Surrogate-model predictions

crystal	space group	case	functional	result
m-ZrO2	-	In_Zr–Li_i complex	ML-predicted HSE	binding energy (Fermi level in the middle of the gap, positive = bound) 0.47 eV
monoclinic HfO2	-	Ta_Hf–Ti_Hf complex	ML-HSE	binding energy (Fermi level at the host's own trapped hole's level, positive = bound) -0.12 eV
zinc blende GaAs	F-43m	Fe_Ga–Mn_Ga complex	estimated HSE	binding energy (neutral pair from neutral constituents, positive = bound) 0.16 eV
alpha-Al2O3	R-3c	Ca_Al–Fe_Al complex	ML-estimated HSE	binding energy (neutral pair from neutral constituents, positive = bound) 1.01 eV
monoclinic Ga2O3	-	Mg_Ga–Co_i complex	estimated HSE	binding energy (neutral pair from neutral constituents, positive = bound) 4.01 eV
molybdenite (MoS2)	P63/mmc	Mg_Mo–Mn_Mo complex	ML-predicted HSE	binding energy (Mg_Mo[−1] + Mn_Mo[0] ⇌ (Mg_Mo-Mn_Mo)[−1], positive = bound) 0.91 eV
zinc blende ZnS	-	Al_Zn–Si_Zn complex	ML-predicted HSE	binding energy (Fermi level at the conduction band minimum, positive = bound) 0.23 eV
3C-SiC	F-43m	Ge_C–F_i complex	ML-predicted HSE	binding energy (Ge_C[+1] + F_i[+1] ⇌ (Ge_C-F_i)[+2], positive = bound) 0.44 eV
zinc-blende SiGe	F-43m	Hf on Si's site next to interstitial F, an ordered alloy	estimated HSE	binding energy (neutral pair from neutral constituents, positive = bound) 0.44 eV
B3 AlAs	-	N_As–Nb_Al complex	estimated HSE	binding energy (N_As[0] + Nb_Al[+1] ⇌ (N_As-Nb_Al)[+1], positive = bound) 0.35 eV
α-quartz SiO2	P3221	Al on Si's site next to Sc on Si's site	ML-HSE	binding energy (Al_Si[−1] + Sc_Si[0] ⇌ (Al_Si-Sc_Si)[−1], positive = bound) 0.63 eV
cubic BAs	F-43m	As on B's site next to Mg on B's site	ML-predicted HSE	binding energy (As_B[0] + Mg_B[−1] ⇌ (As_B-Mg_B)[−1], positive = bound) 0.09 eV